Machine-learning estimates, not calculations

Calculations on the nearest-neighbour configuration of the Li-on-Zn substitution and Ge occupying one Zn site in wurtzite ZnO with estimated HSE06 yield a binding energy (positive if they attract) (Ge_Zn(+2) + Li_Zn(-1) → Ge_Zn–Li_Zn(+1)) of 1.1 eV.
With estimated HSE06, we obtain for an interstitial Co atom as a nearest neighbour of interstitial N in monoclinic HfO2 a charge-conserving binding energy for Co_i(+2) + N_i(-1) → Co_i–N_i(+1) of 1.23 eV.
With ML-predicted HSE06, we obtain for a nearest-neighbor pair of a F_O substitution and calcium on the silicon site in α-quartz SiO2 a fixed-charge binding energy for Ca_Si(0) + F_O(+1) → Ca_Si–F_O(+1) of 2.34 eV.
With estimated HSE06, we obtain for an aluminum atom occupying a silicon site next to fluorine on the carbon site in 4H-SiC an equilibrium binding energy at the valence band's top of 2.13 eV.
With surrogate HSE06, we obtain for Be substituting for Sn and a vacant Sn site side by side in cassiterite (SnO2) a binding energy associated with Be_Sn(-2) + v_Sn(-1) → Be_Sn–v_Sn(-3) of 0.34 eV.
Calculations on a silver atom occupying a silicon site paired with selenium in place of one nitrogen atom in beta-Si3N4 (P63/m) with ML-predicted HSE06 yield a binding energy (positive if they attract) (between neutral defects) of 5.69 eV.
Calculations on the C_As-Ge_Ga complex in zinc-blende GaAs with ML-HSE06 yield a binding energy associated with C_As(-1) + Ge_Ga(+1) → C_As–Ge_Ga(0) of 0.34 eV.
With ML-HSE06, we obtain for a V_Ga vacancy beside indium at a gallium site in zinc-blende GaP a complex binding energy, In_Ga(0) + v_Ga(-3) → In_Ga–v_Ga(-3) of 0.1 eV.
With ML-HSE06, we obtain for Zn substituting for Ga and the Lu-on-Ga substitution on neighbouring sites in wurtzite GaN a binding energy (positive if they attract) (Fermi level at the valence band's top) of 0.11 eV.
With estimated HSE06, we obtain for the Sb_Ga substitutional defect paired with La at a site normally held by Ga at nearest-neighbour distance in β-Ga2O3 a binding energy for all-neutral constituents of 0.14 eV.
Calculations on B substituting for Mg next to Lu substituting for Mg in MgO (Fm-3m) with estimated HSE06 yield a complex binding energy with E_F at the conduction band's bottom of 1.79 eV.
Calculations on the nearest-neighbour configuration of Ge at a site normally held by C and the Cr interstitial in cubic diamond (C) with surrogate HSE06 yield a binding energy with pair and constituents neutral of 0.86 eV.
With ML-HSE06, we obtain for a complex of a beryllium atom occupying a hafnium site and magnesium substituting for zirconium in HfZrO4 (Pc) (an ordered alloy) a fixed-charge binding energy (q = 0) of 1.88 eV.
With estimated HSE06, we obtain for a vacancy left by a missing W atom adjacent to Ti occupying one W site in 2H-WSe2 (P63/mmc) a binding energy (positive if they attract) (Fermi level at the valence band's top) of 0.89 eV.
Calculations on the Si vacancy immediately neighbouring one W atom in place of a host Si atom in hafnon, HfSiO4 with ML-predicted HSE06 yield a binding energy for all-neutral constituents of 3.82 eV.
Calculations on a nearest-neighbor pair of a Zr atom at an interstitial site and La at a Zr site in monoclinic ZrO2 with estimated HSE06 yield a charge-neutral pair binding energy of 4.4 eV.